Estimates, from a fitted model

Columns: ML-estimated band gap energy [eV]; ML-estimated electronic permittivity; ML-estimated heat of formation [eV/atom]
K2Mg3Se4 (C2/c) | 3.57, 4.01, -1.50
NaCe<sub>2</sub>Sb<sub>2</sub>ClO<sub>7</sub> | 2.74, 3.81, -2.61
Y<sub>2</sub>S<sub>2.7</sub>Se<sub>0.3</sub> | 2.73, 6.0, -2.39
TlLaTe<sub>2</sub> | 1.26, 8.9, -1.25
KDy<sub>2</sub>I<sub>7</sub> | 3.56, 3.84, -1.60
LiMgP<sub>0.54</sub>V<sub>0.46</sub>O<sub>4</sub> | 3.59, 3.00, -2.75
Sr<sub>0.09</sub>Pb<sub>0.91</sub>S (Fm-3m) | 0.74, 15.4, -0.65
BaNa<sub>2</sub>S<sub>2</sub> | 3.68, 3.89, -1.75
BaMnPS<sub>4</sub> | 3.12, 4.86, -1.29
BaRh<sub>2</sub>O<sub>4</sub> | 1.76, 5.9, -1.65
SbTeRh<sub>0.8</sub>Re<sub>0.2</sub> | 0.33, 23.5, -0.42
SrHgGe0.75Si0.25O4 | 3.34, 3.56, -2.13
Pb<sub>0.5</sub>Sn<sub>0.5</sub>O<sub>2</sub> | 2.23, 5.1, -1.41
Eu<sub>4</sub>FeAs<sub>2</sub>Br<sub>2</sub>Cl<sub>2</sub> | 1.07, 6.3, -1.84
K<sub>2</sub>C<sub>0.9</sub>Te<sub>0.1</sub>N<sub>6</sub>O<sub>18</sub> (P-3) | 4.22, 2.43, -0.61
Na<sub>2</sub>Te<sub>0.9</sub>Se<sub>0.1</sub> | 2.26, 3.99, -1.08
SiS1.5O0.5 | 4.72, 3.84, -1.40
Pr<sub>4</sub>Pb<sub>7</sub>S<sub>13</sub> | 1.25, 10.7, -1.28
OsO<sub>0.04</sub>S<sub>1.96</sub> | 2.03, 13.7, -0.51
CsSmMnTe3 | 1.49, 6.1, -1.26
Ag<sub>0.1</sub>Cu<sub>0.9</sub>I | 2.95, 4.89, -0.34
K2CaH4Se2O2 | 3.71, 3.06, -1.37
Zn<sub>0.3</sub>Ni<sub>0.7</sub>Se<sub>2</sub>O<sub>6</sub> (P4<sub>2</sub>/mnm) | 3.60, 3.53, -0.99
BaGaCuTe<sub>3</sub> | 1.06, 8.6, -0.90